Estimated by a model fitted to DFT

According to ML-HSE06, a single K interstitial next to a vacancy on the O sublattice in wurtzite ZnO (remark: shallow levels aren't counted) has a transition level above valence band (+3/+1) of 1.13 eV.